Estimates, from a fitted model

The ML-estimated Poisson coefficient associated with Pd3Pt2 is 0.39.